| Crystal | Space group | System | Method | Remark | Result |
|---|---|---|---|---|---|
| AsWO4 | Cmmm, No. 65 | - | ML-HSE06 | - | ε_inf 6.24 |
| BiAlxSc1−xO3 (x = 0.5)/BaTiO3 heterojunction, pseudomorphic on LaAl0.75Ga0.25O3(001) | - | - | an ML model of a dielectric-dependent hybrid + spin-orbit coupling | this method failed a lab check | valence band step from the second layer to the first layer 0.83 eV |
| amorphous Al58Hf26Sr16 oxynitride with 16% N | - | - | ML-r²SCAN | a learned potential made the glass | static k value 12.2 |
| La6MoO12 | R-3, No. 148 | Ce-for-La substitution (CeLa) | ML-HSE06 | further charges may be stable | charge-state transition level (1+/0) referenced to the VBM 2.60 eV |